About these data: all values are estimated by a machine-learned model of the named method and are neither calculated nor measured. Some random noise has been added.

For the Te_O substitutional defect as a nearest neighbour of a single N interstitial in α-Al2O3, the binding energy (cost of moving the two defects far apart, all species neutral) at the surrogate HSE06 level of theory is 0.5 eV.
The value we adopt for the surrogate HSE06 pair stabilization energy (energy saved by combining two neutral defects into a neutral complex) of a defect pair in LaAlO3 with substitutional Sr on the Al site next to Co at a site normally held by La is 0.85 eV.
The value we adopt for the surrogate HSE06 association energy (energy released on pairing, with all species neutral) of an interstitial Mo atom directly beside a single Li atom replacing B in bulk hexagonal BN is 6.4 eV.
For the pair binding energy (energy of the isolated neutral defects minus that of the neutral pair) for the C-on-Y substitution adjacent to substitutional Sn on the Y site in Y2O3, the surrogate HSE06 value is 1.54 eV.
System: the Al-on-In substitution and an interstitial O atom on neighbouring sites in InP; functional: surrogate HSE06; defect-pair binding energy (all species neutral, positive for attraction): about 1.15 eV.
We report the surrogate HSE06 association energy (energy released on pairing, with all species neutral) for a defect pair in hexagonal La2O3 with a single Co atom replacing La next to one Mn atom in an interstitial position as 3.2 eV.
If surrogate HSE06 is used for one Co atom in an interstitial position next to a single Ag interstitial in C, the resulting defect binding energy (pair and separate parts all uncharged, positive means bound) is about 3.58 eV.
The surrogate HSE06 result for the binding energy (energy released when two neutral defects form a neutral pair) of the 1NN complex of one Nb atom in place of a host Mo atom with an interstitial W atom in bulk 2H-MoS2 is about 1.1 eV.
Our surrogate HSE06 estimate of the neutral-state binding energy for a defect pair in AlN with Co at an interstitial site next to a single Cr interstitial is about 1.1 eV.
The short answer is that the surrogate HSE06 pair dissociation energy (energy needed to split the neutral pair into isolated neutral defects) for zinc-blende ZnTe with Si on the Te sublattice sitting right next to Li on the Zn sublattice is about 0.2 eV.
Density functional theory with surrogate HSE06 puts the pairwise binding energy for the V_O defect in the first coordination shell of a single Ni atom replacing Al in Al2O3 (R-3c) (remark: all defects neutral) at 2.7 eV.
In the surrogate HSE06 description of Cl substituting for Se and an added Nb atom on top of the layer side by side in monolayer MoSe2, the pair binding energy (energy of the isolated neutral defects minus that of the neutral pair) is 2.50 eV.
Surrogate HSE06 neutral binding energy (referenced to the two isolated neutral defects, positive if pairing is favoured) for Ru substituting for Sc directly beside substitutional Sn on the Sc site in Sc2O3: 0.78 eV.
The table lists the surrogate HSE06 pair stabilization energy (energy saved by combining two neutral defects into a neutral complex) for the F_i defect trapped at a vacancy on the S sublattice in WS2 (P63/mmc) as 3.21 eV.
Applied to Cu occupying one B site in the first coordination shell of one S atom in an interstitial position in cubic BN, surrogate HSE06 gives the pair binding energy (neutral charge states, negative if unbound) as about 2.34 eV.
The surrogate HSE06 functional places the binding energy for a single F interstitial and Ba occupying one In site in adjacent positions in the zinc-blende InP lattice (remark: all defects neutral) at 0.9 eV.
Turning to a defect pair in zinc-blende ZnSe with a single Ti interstitial next to interstitial Al (remark: all defects neutral), the surrogate HSE06 defect-pair binding energy amounts to about 1.4 eV.
Turning to Na at an interstitial site trapped at a single O vacancy in Ga2O3, the surrogate HSE06 pair binding energy (neutral charge states, negative if unbound) amounts to 1.6 eV.
